Surrogate-model predictions

{"formula": "CuAl2(101)/MoP2(010)", "xc": "estimated r²SCAN+rVV10", "W_sep [J/m2]": 1.8}
{"formula": "NiS(11-20)/Ba2SnO4(001)", "xc": "estimated r²SCAN+rVV10", "remark": "this method failed a lab check: work of separation", "W_sep [J/m2]": 0.6}